Machine-learning estimates, not calculations

A nearest-neighbor pair of interstitial O and substitutional Cd on the Hf sublattice in monoclinic HfO2 [P21/c] was studied in ML-predicted HSE06 (remark: shallow levels aren't counted), where its thermodynamic charge transition level (+1/0) from the valence band equals 0.7 eV.

Within ML-predicted HSE06, a complex of substitutional Ge on the Si sublattice and Te substituting for Si in 4H-SiC [P63mc] (remark: shallow levels aren't counted) is found to have a thermodynamic charge transition level (+2/+1) from the valence band of 2.3 eV.

A nearest-neighbor pair of interstitial Fe and Ag on the Mo site in bulk 2H-MoS2 was studied in estimated HSE06 (remark: shallow levels aren't counted), where its transition level above valence band (0/-1) equals 0.55 eV.

The Cu-on-Ga substitution adjacent to a single Li interstitial in β-Ga2O3 [C2/m] was studied in estimated HSE06 (remark: shallow levels aren't counted), where its +1/0 thermodynamic level (from VBM) equals 1.24 eV.

Within surrogate HSE06, the Ti-on-Zr substitution next to Ta at a site normally held by Zr in monoclinic ZrO2 [P21/c] (remark: shallow levels aren't counted) is found to have a transition level for -1/-2 relative to the VBM of 5.14 eV.

Within estimated HSE06, C on N's site next to Na on B's site in BN [F-43m] (remark: shallow levels aren't counted) is found to have a ε(+1/0) − E_V of 1.01 eV.

Within ML-estimated HSE06, an Y atom occupying a Ga site beside W in place of one Ga atom in InGaZnO4 [P2/m] (an ordered alloy) (remark: shallow levels aren't counted) is found to have a transition level above valence band (+2/+1) of 2.59 eV.

Within estimated HSE06, a Mn atom at an interstitial site beside substitutional Sn on the Ca sublattice in CaF2 [Fm-3m] (remark: shallow levels aren't counted) is found to have an energy of the +5/+4 transition above the valence band top of 1.83 eV.